Task: estimate the ML-r2SCAN+rVV10 with HSE06 band edges result for a body-centered cubic K(110)/trigonal SrGeTeO6(11-20) Schottky contact (remark: this method failed a lab check).
Answer: electron barrier 1.05 eV

Q: What does ML-DFT-HSE06 give for La2Cu3SiBr5 (111) (#2) (from the bulk band edges)?
A: The ionization potential is 4.68 eV.